Estimates for ideal, clean interfaces

P42/mnm TiO2(110) on P42/mnm ZnF2(110) by surrogate r²SCAN+rVV10 -> work of separation 0.5 J/m²
Fm-3m Ir(111) on I4/mcm Zr2Si(101) by surrogate r²SCAN+rVV10 -> work of separation 4.9 J/m²
Fm-3m Al(110) on Fd-3m CoCr2O4(110) by surrogate r²SCAN+rVV10 (remark: this method failed a lab check: work of separation) -> work of separation 2.7 J/m²
L21 Co$_{2}$FeAl(110)/cubic TmAu(110) interface by surrogate r²SCAN+rVV10 -> work of separation 3.1 J/m²
tetragonal ZrAl$_{3}$(001)/rock-salt NdSb(100) interface by surrogate r²SCAN+rVV10 -> work of separation 1.5 J/m²
rhombohedral Pd$_{20}$Te$_{7}$(01-12)/cubic Fe(110) interface by surrogate r²SCAN+rVV10 -> work of separation 3 J/m²
tetragonal TaP(001)/hexagonal Hf$_{5}$Si$_{3}$(0001) interface by surrogate r²SCAN+rVV10 -> work of separation 4.3 J/m²
monoclinic Nb$_{2}$Se(001)/body-centered tetragonal In(001) interface by surrogate r²SCAN+rVV10 -> work of separation 0.9 J/m²
cubic CdS(110)/tetragonal AlInP$_{2}$(100) [zincblende (110)] interface by surrogate r²SCAN+rVV10 -> work of separation 1.8 J/m²
cubic ZrIr$_{3}$(100)/hexagonal Pt$_{2}$B(10-10) interface by surrogate r²SCAN+rVV10 -> work of separation 4.5 J/m²
β′-NbRu(101)/fcc Ag(111) interface by surrogate r²SCAN+rVV10 -> work of separation 2.9 J/m²
β-Mo$_{2}$N(001)/tetragonal Nb$_{3}$B$_{2}$(110) interface by surrogate r²SCAN+rVV10 -> work of separation 4.4 J/m²